Values estimated by a neural network for materials that may not exist (not first-principles results)

ML-HSE06+D3 run on MgGa4Sn4S (Cm) finished: predicted band gap = 0.20 eV
ML-HSE06 run on MgTm2O4 (Fd-3m) (remark: 4f levels left out) finished: predicted band gap = 5.55 eV
ML-HSE06 run on Fe3AsTe2Se (Pc) finished: predicted band gap = 0.27 eV
ML-HSE06 run on AlPb2S (R-3m) finished: predicted band gap = 0.00 eV
ML-HSE06 run on Na2Li4Ni3Pt3O12 (P2/m) finished: predicted band gap = 3.30 eV
ML-HSE06 run on AgScSn2Se4 (P2/m) finished: predicted band gap = 0.42 eV
ML-HSE06 run on LaAc3Fe4O12 (Pm) finished: predicted band gap = 3.59 eV
ML-HSE06 run on GeAs2Te2Se2 (R-3m) finished: predicted band gap = 0.56 eV
ML-G0W0 with spin-orbit coupling run on K2AlCdSb3SeS4 (P1) finished: predicted band gap = 2.09 eV
ML-HSE06 run on C14H18Cl2Ni2O14 (P-1) finished: predicted band gap = 4.29 eV
ML-HSE06 run on Rh4Ge2O8(OH)F3 (Pc) finished: predicted band gap = 2.54 eV
ML-HSE06 run on CsHf2Br9 (P2/c) finished: predicted band gap = 4.20 eV
ML-G0W0 with spin-orbit coupling run on ZnB2Se4 (Pc) finished: predicted band gap = 3.45 eV
ML-HSE06 run on KCuS4 (P2_12_12_1) finished: predicted band gap = 2.69 eV
ML-HSE06 run on ordered Sr1.5Ca0.5PbO3 (C2/m) finished: predicted band gap = 3.21 eV
ML-HSE06 run on ordered W0.25Mo0.75Te0.5Se1.5 (P3m1) finished: predicted band gap = 0.86 eV